The following values are all machine-learning estimates of the named functional's results, rather than calculations or measurements. Some random noise has been added.

The ML-estimated HSE06 functional places the pairing energy (isolated neutral defects minus neutral pair, positive if bound) for the 1NN complex of the Sb-on-C substitution with a single Ba atom replacing Si in 4H-SiC at about 1.4 eV.
The ML-estimated HSE06 result for the binding energy (drop in energy from two distant neutral defects to one neutral pair) of the 1NN complex of one Sc atom in place of a host Si atom with the Sn-on-Si substitution in silicon is about 0.5 eV.
Within the ML-estimated HSE06 approximation, the defect-pair binding energy (all species neutral, positive for attraction) for Si containing Ca on a host lattice site and a substitutional Bi atom as nearest neighbours takes the value about 1.8 eV.
The value we adopt for the ML-estimated HSE06 defect binding energy (pair and separate parts all uncharged, positive means bound) of wurtzite ZnO containing substitutional Sc on the Zn site and a single O vacancy as nearest neighbours is -0.2 eV.
The entry for the first-neighbour pair formed by substitutional Ta on the Ge site and Bi at a site normally held by Ge in germanium (remark: all defects neutral) records the ML-estimated HSE06 defect-pair binding energy as 0.2 eV.
Density functional theory with ML-estimated r2SCAN puts the interfacial work of separation for Pb(111) on scheelite-type CaMoO4(112) with 3.4e14 C atoms per square centimetre where the two meet (remark: not checked against measurements) at 0.15 J/m2.
Within the ML-estimated HSE06 approximation, the neutral complex binding energy for the first-neighbour pair formed by Au at a site normally held by Ge and an interstitial Pt atom in SiGe takes the value 1.4 eV.
The ML-estimated HSE06 data give the capture energy (drop in energy on adding one neutral interstitial to the neutral cluster) for the Ta_i defect bound to the vacancy-dopant cluster Sn3V in Ge (Fd-3m) as about 2.27 eV.
ML-estimated HSE06 full dissociation energy (cost of separating the cluster into a vacancy and individual dopants, all neutral) for a complex of one vacancy and one Mg and two In on adjoining lattice sites in Si (Fd-3m): 5.4 eV.
ML-estimated HSE06 puts the defect-pair binding energy (all species neutral, positive for attraction) for the first-neighbour pair formed by H substituting for O and Re at a site normally held by Al in rhombohedral LaAlO3 at about 0.68 eV.
Evaluating the relaxed film-substrate work of separation for Ni(111) on spinel-type ZnAl2O4(001) with 1/2 ML of Ti where the two meet (remark: not checked against measurements) with ML-estimated r2SCAN gives 1.9 J/m².
The ML-estimated r2SCAN+rVV10 number for the work of adhesion (energy per area to part the interface into relaxed surfaces, leaving the impurity where the energy is lower) of the interface between RuAl(110) and NaCl(110) (rock salt structure) containing C at a coverage of 3/4 ML (remark: this method failed a lab check: a work of adhesion's change between two substrates) is 0.5 J/m2.
The short answer is that the ML-estimated HSE06 neutral-pair binding energy (positive when the pair is more stable than its separate neutral parts) for Ru substituting for Si adjacent to an extra Fe atom between lattice sites in Si (Fd-3m) is 1.8 eV.
For interstitial S and O at an interstitial site on neighbouring sites in silicon (remark: all defects neutral), the defect-defect binding energy at the ML-estimated HSE06 level of theory is 0.9 eV.
Estimated best-site segregation energy for an interface between LaZn and Si(001) containing a single Ge atom replacing Si (remark: an idealized interface) (ML-estimated r2SCAN): -0.2 eV.
Result for Bi on a host lattice site sitting between the IrSn2 film and the Si(110) surface (remark: an idealized interface), ML-estimated r2SCAN level, segregation energy per dopant atom: -1.5 eV.
